AlAs0.625Sb0.375/MgS0.25Se0.75 heterojunction on a (001) MgS0.25Se0.75 substrate by ML-HSE06 + SOC (remark: this method failed a lab check) => ΔEc (second layer relative to the first layer) -0.04 eV
Al0.5625Ga0.4375As0.1875Sb0.8125/In0.0625Al0.1875Ga0.75Sb heterojunction on a (001) InP substrate by ML-HSE06 + SOC (remark: this method failed a lab check) => ΔEc (second layer relative to the first layer) -0.09 eV
In0.25Al0.625Ga0.125Sb/Al0.3125Ga0.6875Sb heterojunction on a (110) GaSb substrate by ML-HSE06 + SOC (remark: this method failed a lab check) => ΔEc (second layer relative to the first layer) -0.11 eV
In0.625Al0.375As/In0.25Al0.75As0.5625Sb0.4375 heterojunction on a (001) InAs0.375P0.625 substrate by ML-HSE06 + SOC (remark: this method failed a lab check) => ΔEc (second layer relative to the first layer) 0.70 eV
In0.75Ga0.25As/AlAs0.8125Sb0.1875 on InP(001) by ML-HSE06 + SOC (remark: this method failed a lab check) => ΔEc (second layer relative to the first layer) 0.80 eV
Si0.375Ge0.5625Sn0.0625/ZnSe heterojunction on a (110) Si substrate by ML-HSE06 + SOC (remark: this method failed a lab check) => ΔEc (second layer relative to the first layer) 0.30 eV
GaAs0.5625Sb0.4375/Al0.5625Ga0.4375As0.4375P0.5625 heterojunction on a (110) GaAs substrate by ML-HSE06 + SOC (remark: this method failed a lab check) => ΔEc (second layer relative to the first layer) 0.12 eV
AlAs/Al0.25Ga0.75As heterojunction on a (110) InP substrate by ML-HSE06 + SOC (remark: this method failed a lab check) => ΔEc (second layer relative to the first layer) -0.45 eV
AlAs0.625Sb0.375/InSb on Si(110) by ML-HSE06 + SOC (remark: this method failed a lab check) => ΔEc (second layer relative to the first layer) -0.30 eV
In0.375Ga0.625As0.125Sb0.875/In0.8125Ga0.1875As heterojunction on a (110) GaSb substrate by ML-HSE06 + SOC (remark: this method failed a lab check) => ΔEc (second layer relative to the first layer) -0.78 eV
In0.8125Al0.1875As/AlAs heterojunction on a (001) In0.5Al0.5As0.375P0.625 substrate by ML-HSE06 + SOC (remark: this method failed a lab check) => ΔEc (second layer relative to the first layer) 0.50 eV
ZnS0.1875Te0.8125/CdSe heterojunction on a (001) In0.1875Ga0.8125Sb substrate by ML-HSE06 + SOC (remark: this method failed a lab check) => ΔEc (second layer relative to the first layer) -0.99 eV
AlP0.625Sb0.375/In0.1875Al0.8125As0.25P0.75 on GaAs(001) by ML-HSE06 + SOC (remark: this method failed a lab check) => ΔEc (second layer relative to the first layer) -0.05 eV
In0.75Ga0.25As/ZnSe on InP(110) by ML-HSE06 + SOC (remark: this method failed a lab check) => ΔEc (second layer relative to the first layer) 0.45 eV
InAs/InAs0.0625P0.9375 on InP(001) by ML-HSE06 + SOC (remark: this method failed a lab check) => ΔEc (second layer relative to the first layer) 0.45 eV
In0.125Ga0.875As/InAs0.1875P0.8125 heterojunction on a (110) GaAs substrate by ML-HSE06 + SOC (remark: this method failed a lab check) => ΔEc (second layer relative to the first layer) -0.07 eV